Approximate values from a learned model (not first-principles results)

formula  symmetry  system  functional  result
Ag4Sr8RhNb10TcO40  P4/m  -  ML-r2SCAN meta-GGA  formation energy -2.64 eV per atom
tetragonal SrPr2Se4  #122  (100) face  an ML model of the study of adsorption in HSE06 (starting from r2SCAN+rVV10's structures)  adsorption energy of CO by HSE06 -0.43 eV